Surrogate-model predictions

According to surrogate hybrid DFT (HSE06), Cr on C's site next to interstitial Be in 4H-SiC (P63mc) (remark: shallow levels aren't counted) has a (+1/0) thermodynamic transition level below the conduction band edge of 0.78 eV.
At the estimated hybrid DFT (HSE06) level, the Ag_Hf–Al_Hf pair in m-HfO2 (remark: shallow levels aren't counted) shows a (−2/−3) thermodynamic transition level below the conduction band edge of 3.43 eV.
At the ML-hybrid DFT (HSE06) level, a vacancy of Al next to interstitial Ni in alpha-Al2O3 (R-3c) (remark: shallow levels aren't counted) shows a (0/−1) thermodynamic transition level below the conduction band edge of 6.37 eV.
According to surrogate hybrid DFT (HSE06), the Al_Ga–Ba_In pair in InGaZnO4 (P2/m, #10) (alloy in an ordered configuration) (remark: shallow levels aren't counted) has a (0/−1) thermodynamic transition level below the conduction band edge of 2.19 eV.
At the ML-estimated hybrid DFT (HSE06) level, the Mo_Hf–Ti_Si pair in hafnon (HfSiO4) (remark: shallow levels aren't counted) shows a (−1/−2) thermodynamic transition level below the conduction band edge of 1.94 eV.
At the ML-predicted hybrid DFT (HSE06) level, the I_As–W_Al pair in AlAs (remark: shallow levels aren't counted) shows a (0/−1) thermodynamic transition level below the conduction band edge of 0 eV.
According to ML-estimated hybrid DFT (HSE06), the Si_P–Ta_In pair in InP (remark: shallow levels aren't counted) has a (+1/0) thermodynamic transition level below the conduction band edge of 0.02 eV.
According to ML-predicted hybrid DFT (HSE06), the Ga_Si–Zn_Si pair in β-Si3N4 (remark: shallow levels aren't counted) has a (0/−1) thermodynamic transition level below the conduction band edge of 5.16 eV.
At the surrogate hybrid DFT (HSE06) level, the Zr_C–K_i pair in cubic diamond (C) (remark: shallow levels aren't counted) shows a (+1/−1) thermodynamic transition level below the conduction band edge of 0.17 eV.
At the ML-estimated hybrid DFT (HSE06) level, the Ag_Y–P_Y pair in cubic Y2O3 (remark: shallow levels aren't counted) shows a (+1/0) thermodynamic transition level below the conduction band edge of 4.16 eV.
According to surrogate hybrid DFT (HSE06), the Mo_La–Se_O pair in A-La2O3 (remark: shallow levels aren't counted) has a (−1/−2) thermodynamic transition level below the conduction band edge of 0.67 eV.
According to ML-predicted hybrid DFT (HSE06), Cl on Ge's site next to interstitial H in diamond-cubic Ge (Fd-3m) (remark: shallow levels aren't counted) has a (+1/0) thermodynamic transition level below the conduction band edge of 0.3 eV.
According to ML-hybrid DFT (HSE06), the F_O–La_Sc pair in cubic Sc2O3 (remark: shallow levels aren't counted) has a (−1/−3) thermodynamic transition level below the conduction band edge of 0.09 eV.
According to ML-predicted hybrid DFT (HSE06), the Ga_Zr–Cu_i pair in baddeleyite (ZrO2) (remark: shallow levels aren't counted) has a (0/−2) thermodynamic transition level below the conduction band edge of 0.45 eV.
At the ML-predicted hybrid DFT (HSE06) level, the As_Si–Na_Si pair in low quartz (SiO2) (remark: shallow levels aren't counted) shows a (−2/−4) thermodynamic transition level below the conduction band edge of 1.04 eV.
According to estimated hybrid DFT (HSE06), Ag on Al's site next to Mn on Al's site in wurtzite AlN (P63mc) (remark: shallow levels aren't counted) has a (+2/+1) thermodynamic transition level below the conduction band edge of 5.37 eV.